{"compound": "CuMnF6", "space_group": "R-3", "method": "ML-r2SCAN+U", "me* [m_0]": 3.3}